Estimated by a model fitted to DFT

We ran estimated r2SCAN+rVV10 on P2₁2₁2₁ As₂O₅ (100)/Fm-3m LiH (100) and found that its work of separation is 1.75 J/m².
When Pnma LaInO₃ (100)/I-42d CuGaS₂ (101) is calculated with estimated r2SCAN+rVV10, the work of separation is 1.17 J/m².